Ga₀.₇₅In₀.₂₅P/Al₀.₇₅Ga₀.₂₅P₀.₆₈₇₅Sb₀.₃₁₂₅ interface, (110) orientation, at the in-plane lattice constant of GaP by ML-HSE06+SOC (remark: this method failed a lab check) => hole barrier from the first layer into the second -0.52 eV
FrNaW₂O₆ (francium sodium tungsten oxide) (space group P31m) by ML-r2SCAN => shear modulus 58 GPa
In₀.₄₃₇₅Ga₀.₅₆₂₅As₀.₇₅P₀.₂₅/In₀.₃₁₂₅Ga₀.₆₈₇₅As₀.₁₂₅P₀.₈₇₅ interface, (001) orientation, at the in-plane lattice constant of MgS₀.₆₈₇₅Se₀.₃₁₂₅ by ML-HSE06+SOC (remark: this method failed a lab check) => electron barrier from the first layer into the second 0.40 eV
MoP/6H-SiC (0001) interface by ML-r2SCAN with HSE06 band edges (remark: this method failed a lab check) => electron barrier 0.63 eV
solid solution of lanthanum in molybdenum at a temperature of 500 K by ML-r2SCAN => free energy of segregation to grain boundaries -2.16 eV
α-chromium metal, dilute Ga impurity by ML-r2SCAN => heat of solution from its element -0.15 eV
HfW₂/H-terminated diamond (110) interface by ML-r2SCAN with HSE06 band edges (remark: this method failed a lab check) => electron barrier 4.74 eV
Ba₂Ra₂Hf₃Sn₃O₁₆ (space group C2/m) by ML-r2SCAN0 => electronic permittivity 3.79
MgBe2Se3 (space group Cmc21), (010) surface by ML-r2SCAN => ionization energy 6.42 eV
TiRu/3C-SiC (110) interface by ML-r2SCAN with HSE06 band edges (remark: this method failed a lab check) => electron barrier 0.43 eV
ordered BaSe₀.₈Te₀.₂ (space group Immm), N substituting for Se (N_Se) by ML-r2SCAN+rVV10 with HSE06 band edges (remark: further charges may be stable) => transition level above valence band (+1/0) 0.66 eV
crystalline NbTiC2 on amorphous HfO2 by ML-r2SCAN (remark: a learned potential made the glass; this method failed a lab check) => effective work function 4.17 eV
WFePt2 (space group Pmmm), neutral Fe vacancy, Fe-rich by ML-r2SCAN => formation energy 1.47 eV
Sr₂Zn₆Ge₃ (strontium zinc germanide) (space group P-62m) by ML-r2SCAN => plasma frequency 2.91 eV
Cs₃Re₂OF₁₀ (space group I4/mmm), (101) surface by ML-r2SCAN => ionization energy 4.19 eV
cubic KBr (100) on top of cubic BaZrO₃ (100) by ML-r2SCAN+rVV10 with HSE06 band edges => valence offset (film less substrate) 0.17 eV